{"formula": "Tb₂Pd₂Sn", "sg": "P4/mbm, no. 127", "xc": "ML-r2SCAN", "modulus of elasticity in shear [GPa]": 35.8}
{"formula": "KRbHf2Ti2RhS8", "sg": "R-3m", "xc": "ML-r2SCAN", "modulus of elasticity in shear [GPa]": 31.3}
{"formula": "Hf₅S₂N₅", "sg": "I4/mmm, no. 139", "xc": "ML-r2SCAN", "modulus of elasticity in shear [GPa]": 94}
{"formula": "Fe3Ir13", "sg": "Amm2", "xc": "ML-r2SCAN", "modulus of elasticity in shear [GPa]": 178}